Estimates from a network trained on simulations for possibly hypothetical materials (not calculations).

Formula & Symmetry & Theory & Electron effective mass [m_e] \\
\hline
Cs2SeBr4 & I4/mmm, no. 139 & ML-r2SCAN+rVV10 & 0.7 \\